According to ML-r2SCAN, a-WTiZn (atomic ratio W:Ti:Zn = 59:23:18) (remark: a learned potential made the glass) has a per-atom formation energy of 0.28 eV atom⁻¹.
According to ML-r2SCAN, the ZnVTi2 (100) surface (P42/mmc, no. 131) has a specific surface energy of 2.01 J/m².
According to ML-r2SCAN and r2SCAN+rVV10, UGd4TeO12 (C2/c, no. 15) has a static k value of 16.8.
According to ML-r2SCAN+rVV10, RhAuF6 (C2/m, no. 12) has an electron effective mass m* of 2.33 m0.
At the ML-r2SCAN level, the GaSnAl (10-12) surface (P63/mmc, no. 194) shows a work function φ of 4.17 eV.
According to ML-r2SCAN, an isolated Si solute atom in aluminium (Al) (P63/mmc, no. 194) has a solution enthalpy referenced to the pure solute element of 0.67 eV.
According to ML-r2SCAN, the a-HfO2/crystalline Cd interface (remark: a learned potential made the glass) has an unrelaxed interfacial separation energy per unit area of 0.39 J/m².
According to ML-r2SCAN, Zn5Ti2N6 (C2/c) (remark: without LO-TO splitting) has a maximum zone-center phonon frequency (no LO-TO splitting) of 790 cm⁻¹.